Output of a DFT surrogate for materials that may not exist

ML-HSE06+SOC run on InxGa1−xAs (x = 0.75)/InxAl1−xAs (x = 0.75), (001) orientation, at the in-plane lattice constant of In0.625Ga0.375As (remark: this method failed a lab check) finished: valence band offset of In0.75Ga0.25As with respect to In0.75Al0.25As = 0.13 eV